Machine-learning estimates, not calculations

| crystal | symmetry | system | functional | result |
|---|---|---|---|---|
| rutile GeO2 | P42/mnm | N_O-Cl_i pair | estimated HSE06 | association energy for N_O(+3) + Cl_i(+1) → N_O–Cl_i(+4) 0.51 eV |
| zinc-blende GaAs | F-43m | O on the As sublattice immediately neighbouring Se at a site normally held by As | ML-predicted HSE06 | binding energy of the +2 complex -0.15 eV |
| bixbyite In2O3 | - | W_In substitutional defect paired with interstitial Ni at nearest-neighbour distance | estimated HSE06 | binding energy (positive if they attract) (between neutral defects) 0.53 eV |
| wurtzite GaN | - | F substituting for N paired with interstitial Ga | ML-HSE06 | defect-pair binding energy for F_N(+2) + Ga_i(+1) → F_N–Ga_i(+3) 0.29 eV |
| β-Si3N4 | - | one N atom in an interstitial position in the first coordination shell of one Ti atom in place of a host Si atom | ML-estimated HSE06 | binding energy for Ti_Si(0) + N_i(0) → Ti_Si–N_i(0) 0.82 eV |
| zinc-blende GaSb | - | lithium substituting for gallium paired with a carbon atom at an interstitial site | ML-estimated HSE06 | fixed-charge binding energy (q = 0) 1.53 eV |
| polar orthorhombic HfO2 | - | S on O's site next to interstitial F | estimated HSE06 | complex binding energy for total charge -2 0.42 eV |
| beta-Ga2O3 | C2/m | substitutional Mn on the Ga sublattice beside a Fe atom occupying a Ga site | surrogate HSE06 | binding energy evaluated at the conduction band's bottom -0.29 eV |
| diamond cubic Si | - | Zn_Si-N_i pair | ML-estimated HSE06 | E_B (neutral) 1.73 eV |
| zinc-blende SiGe | - | Ga_Si-La_Ge pair, an ordered alloy | ML-HSE06 | binding energy in the neutral charge state 1.06 eV |
| α-SnO | - | one N atom in place of a host O atom next to an extra N atom between lattice sites | ML-estimated HSE06 | binding energy evaluated at the valence band's top 1.05 eV |
| wurtzite AlN | - | vacancy of Al next to interstitial Ni | surrogate HSE06 | binding energy of the pair in charge state -2 3.31 eV |
| rutile SnO2 | - | Ca on Sn's site next to N on O's site | ML-estimated HSE06 | binding energy (Fermi level at the valence band's top) 3 eV |
| cubic Sc2O3 | Ia-3 | nearest-neighbour pair of one Ge atom in place of a host Sc atom and Al on the Sc sublattice | surrogate HSE06 | complex binding energy with E_F at mid-gap 0.24 eV |
| 4H-SiC | - | complex of Au at a Si site and P in place of one C atom | surrogate HSE06 | fixed-charge binding energy (q = +1) 0.67 eV |
| bulk 2H-MoS2 | - | substitutional As on the Mo site adjacent to B occupying one Mo site | ML-HSE06 | reaction energy gain for As_Mo(-1) + B_Mo(-1) → As_Mo–B_Mo(-2) 0.15 eV |
| C | Fd-3m | B on C's site next to a vacancy of C | ML-predicted HSE06 | pair binding energy (B_C(-1) + v_C(+2) → B_C–v_C(+1)) 3.79 eV |
| theta-Al2O3 | C2/m | nearest-neighbour configuration of a single Na interstitial and P at a site normally held by O | ML-estimated HSE06 | binding energy with pair and constituents neutral 4.28 eV |
| bixbyite Y2O3 | - | Ta_Y-Ta_Y pair | ML-predicted HSE06 | association energy for Ta_Y(+2) + Ta_Y(+2) → Ta_Y–Ta_Y(+4) -0.68 eV |
| wurtzite ZnO | P63mc | 1NN complex of P substituting for Zn with Ge occupying one Zn site | surrogate HSE06 | binding energy (positive if they attract) (Fermi level at the conduction band's bottom) 0.37 eV |
| crystalline InGaZnO4, with Ga and Zn ordered in rows | - | Al on In's site next to Al on Zn's site | ML-predicted HSE06 | association energy for Al_In(0) + Al_Zn(+1) → Al_In–Al_Zn(+1) -0.01 eV |
| ceria (CeO2) | Fm-3m | single Ce vacancy in the first coordination shell of C on the O sublattice | ML-HSE06 | charge-neutral pair binding energy 8.13 eV |
| 2H-WSe2 | - | Nb on W's site next to Nb on W's site | ML-HSE06 | Fermi-level-dependent binding energy at mid-gap -0.55 eV |
| cubic BAs | F-43m | I at an As site paired with a Li_i interstitial | ML-HSE06 | defect-pair binding energy for I_As(0) + Li_i(+1) + 2 e⁻ → I_As–Li_i(-1) 0.44 eV |
| Si2N2O | Cmc21 | O_N-Se_O complex | estimated HSE06 | defect-pair binding energy for O_N(+1) + Se_O(0) → O_N–Se_O(+1) 0.34 eV |
| HfZrO4 | Pc | Mg on Hf's site next to interstitial H, an ordered alloy | ML-estimated HSE06 | binding energy evaluated at mid-gap 0.85 eV |
| fluorite CaF2 | - | 1NN complex of a single Ga atom replacing Ca with O on the F sublattice | ML-HSE06 | binding energy for Ga_Ca(+1) + O_F(+1) → Ga_Ca–O_F(+2) 0.08 eV |
| alpha-quartz SiO2 | - | complex of lutetium on the silicon site and an oxygen interstitial | ML-predicted HSE06 | binding energy (positive if they attract) (Lu_Si(-1) + O_i(0) → Lu_Si–O_i(-1)) 0.76 eV |
| monoclinic ZrO2 | P21/c | Li on Zr's site next to Na on Zr's site | ML-estimated HSE06 | E_B (neutral) 2.04 eV |
| zircon, ZrSiO4 | - | gallium substituting for oxygen next to an extra, interstitial hydrogen atom | ML-HSE06 | binding energy for Ga_O(-1) + H_i(-1) → Ga_O–H_i(-2) 0.52 eV |
| zinc-blende GaP | F-43m | substitutional Sr on the Ga site adjacent to S on the P sublattice | ML-HSE06 | charge-conserving binding energy for S_P(+1) + Sr_Ga(-1) → S_P–Sr_Ga(0) 0.79 eV |
| zinc-blende InP | - | Ta_In substitutional defect in the first coordination shell of the P vacancy | ML-HSE06 | binding energy of the pair in charge state 0 1.01 eV |